Estimates, from a fitted model

For each compound: ML-estimated atomic volume [Å³]; ML-estimated formation enthalpy [eV/atom]; ML-estimated incompressibility [GPa]; ML-estimated Debye temperature θ_D [K]; ML-estimated Young's modulus [gigapascals]
NaSn2V3O12 (R-3c) = 14.32, -2.21, 67, 412, 90
K2Bi2BH3O7 = 13.40, -1.59, 40, 270, 49
Er2Pd2Eu = 25.0, -0.75, 61, 162, 56
Be3Ge4P4H20N2O12 = 10.58, -1.11, 28, 402, 44
In7BP8 = 23.4, -0.27, 77, 314, 90
C8Na7Co2O6P = 15.58, -0.95, 36, 340, 43
SrYMn2O6 = 11.15, -2.78, 170, 522, 210
PbI4O12 (P-1) = 15.67, -0.41, 35, 208, 44
KVH2O4 = 12.73, -1.87, 27, 320, 34
LaSi2Pd = 19.33, -0.89, 110, 370, 140
AgBrS3 = 24.1, -0.15, 17, 158, 21
Dy0.87Er2.13GaFeS7 = 20.4, -1.73, 76, 285, 90
CaYb2S4 = 23.1, -2.25, 70, 277, 80
LiCdSi = 18.22, -0.14, 55, 333, 76
Hg2Pt7Au = 16.07, -0.05, 210, 207, 150
Pt3Se4Br = 21.4, -0.36, 48, 183, 57
NiSi0.6Sb0.4Te = 20.3, -0.32, 58, 227, 75
Rb2YFe2F9 = 15.54, -3.20, 56, 324, 61
Mo3Mg2H10C2O20 = 11.20, -1.65, 31, 363, 48
Mn2.484V0.276Fe0.21Pt1.03 = 14.13, -0.35, 140, 333, 180
CaMnTeO6 = 12.36, -2.04, 110, 475, 150
NaLiF4 = 11.39, -1.96, 29, 342, 36
MnSb6H6N2O10P = 13.64, -1.15, 35, 256, 44
Al0.2Bi3B0.8TeO9 = 13.96, -1.56, 73, 284, 90